Machine-learning estimates, not calculations

When tetragonal Fe2B(101) on a tetragonal CuGaSe2(101) substrate is calculated with surrogate r²SCAN+rVV10 (remark: this method failed a lab check: work of separation), the work of separation per unit area is 1.47 J/m2.
When cubic AuZn(111) on a cubic NbRh3(110) substrate is calculated with surrogate r²SCAN+rVV10, the work of separation per unit area is 3.9 J/m2.
We ran surrogate r²SCAN+rVV10 on tetragonal Co2B(110) on a tetragonal AgLaOS(001) substrate (remark: this method failed a lab check: work of separation) and found that its work of separation per unit area is 2.61 J/m2.
We ran surrogate r²SCAN+rVV10 on tetragonal In(110) on a tetragonal Ba2ZrO4(001) substrate (remark: this method failed a lab check: work of separation) and found that its work of separation per unit area is 0.65 J/m2.